Estimates for ideal, clean interfaces

[ML-estimated r²SCAN+rVV10] I4/mcm Pt3Ge(112) on F-43m NdPdBi(110) (remark: this method failed a lab check: work of separation): separation work = 2.57 J m-2
[ML-estimated r²SCAN+rVV10] I-42d ZnSnP2(110) on Fm-3m Rb2Se(110): separation work = 0.72 J m-2
[ML-estimated r²SCAN+rVV10] Fm-3m CaO(100) on I41/a BaWO4(001): separation work = 0.53 J m-2
[ML-estimated r²SCAN+rVV10] BaBiO₃(101̄) (C2/m)/KNdS₂(101̄4) (R3̄m) junction: separation work = 1.12 J m-2
[ML-estimated r²SCAN+rVV10] P42/mnm Ti2N(110) on F-43m BAs(111)B (remark: this method failed a lab check: work of separation): separation work = 3.85 J m-2
[ML-estimated r²SCAN+rVV10] TlBiTe₂(0001) (R3̄m)/ZnTiO₃(0001) (R3̄) junction: separation work = 0.37 J m-2
[ML-estimated r²SCAN+rVV10] W(111) (Im3̄m)/BaMoO₃(110) (Pm3̄m) junction: separation work = 2.37 J m-2
[ML-estimated r²SCAN+rVV10] Y₂C(0001) (R3̄m)/La(111) (Fm3̄m) junction: separation work = 1.76 J m-2
[ML-estimated r²SCAN+rVV10] Pd₂Ge(112̄1) (P6̄2m)/NbRuSb(110) (F4̄3m) junction (remark: this method failed a lab check: work of separation): separation work = 2.59 J m-2
[ML-estimated r²SCAN+rVV10] RuB₂(001) (Pmmn)/As(0001) (R3̄m) junction: separation work = 1.7 J m-2
[ML-estimated r²SCAN+rVV10] I41/a CaZnF4(101) on F-43m GaP(110): separation work = 1.11 J m-2
[ML-estimated r²SCAN+rVV10] CrB(111) (Cmcm)/Ca₂SnO₄(101) (Pbam) junction (remark: this method failed a lab check: work of separation): separation work = 1.49 J m-2